None of the values below was calculated or measured; each is a machine-learned estimate of what the named method would yield. Some random noise has been added.

When Pt(111) deposited over S at a dose of 1.3e15 cm^-2 on HfO2(001) (baddeleyite structure) (remark: not checked against measurements) is treated with ML-r2SCAN, the interfacial work of separation is 0.2 J/m2.
The ML-r2SCAN+rVV10 value of the relaxed film-substrate work of separation for the Ni(111)-on-corundum-type Ga2O3(0001) interface carrying P at a coverage of 0.38 ML (remark: this method failed a lab check: a work of adhesion's change between two substrates) is 0.8 J/m².
Modelling a layer of Rh(111) on a substrate of HfO2(001) (baddeleyite structure) with 6.3e14 atoms/cm² of S sandwiched between them (remark: this method failed a lab check: a work of adhesion's change between two substrates) with ML-r2SCAN+rVV10, one finds that the relaxed work of separation (cost per unit area of detaching the film, with the impurity on the more favourable face) is about 0.5 J/m2.
The ML-r2SCAN+rVV10 data give the impurity-modified work of separation for TiO2-ended cubic perovskite-type SrTiO3(001) coated with Ni(001), with 6.6e14 F atoms per square centimetre at the boundary (remark: this method failed a lab check: a work of adhesion's change between two substrates) as 1.2 J/m2.
For Co(0001)/Ta-ended tungsten carbide-type TaN(10-11) with 0.20 ML of H between film and substrate (remark: this method has passed no lab check, and failed one on pairs that react), ML-r2SCAN+rVV10 gives the relaxed work of separation as 3.85 J/m².
In this work, the relaxed separation work for Sb(0001) deposited over B at a coverage of 1.43 ML on NaCl(001) (rock salt structure) (remark: not checked against measurements) at the ML-r2SCAN level is 0.1 J/m2.
For the separation energy per unit area (after relaxation, impurity kept on the side that minimizes the energy) of the Ir(111)/antifluorite-type Na2O(111) stack with 1.9e14 N atoms per square centimetre between the layers (remark: not checked against measurements), ML-r2SCAN yields 0.79 J/m2.
The short answer is that the ML-r2SCAN+rVV10 interfacial work of separation (both surfaces relaxed, impurity retained by the one that binds it more strongly) for the Cu(111)/anti-anatase-type Mo2N(001) interface after the addition of 7.4 atoms/nm² of Cl (remark: this method has passed no lab check, and failed one on pairs that react) is 0.61 J/m².
